Surrogate-model predictions

estimated HSE06 run on monoclinic hafnium oxide in P2₁/c, complex formed by a hafnium vacancy defect and an iron atom occupying a hafnium lattice site (VHf–FeHf) finished: binding energy Eb (> 0 is attractive) for neutral defects = 0.49 eV
ML-estimated HSE06 run on zinc blende silicon carbide, complex formed by a tellurium atom occupying a silicon lattice site and an oxygen atom occupying a silicon lattice site (TeSi–OSi) finished: binding energy Eb (> 0 is attractive) for (O_Si-Te_Si)× formed from O_Si× + Te_Si•• + 2 e⁻ = 1.52 eV